Estimated by a model fitted to DFT

Calculations on diffusion of the Mo_Si-V_Si complex in 4H-SiC (singly negative) with surrogate HSE06 yield a migration barrier of 4.37 eV.